Estimated by a model fitted to DFT

compound, theory, remark, work of separation [J/m²]
CaP(101̄0)/BaB₂Se₆(001) interface, ML-estimated r2SCAN+rVV10, -, 0.75
P-31c Ti6O(10-10) on Fm-3m YB12(111), ML-estimated r2SCAN+rVV10, -, 7.27
NiF₂(100)/SrHCl(001) interface, ML-estimated r2SCAN+rVV10, -, 0.33
ZrRu(110)/PtGe(011) interface, ML-estimated r2SCAN+rVV10, -, 3.17
Ti₃InN(111)/TaN(101̄0) (P6̄2m) interface, ML-estimated r2SCAN+rVV10, -, 5.52
Li(110)/diamond-structured C(110), ML-estimated r2SCAN+rVV10, this method failed its lab check, 2.53
WC(112̄0)/SrF₂(111) interface, ML-estimated r2SCAN+rVV10, this method failed a lab check: work of separation, 0.69
Fd-3m TiW(100) [bcc (100)] on Pm-3m TmIn3(110), ML-estimated r2SCAN+rVV10, -, 2.8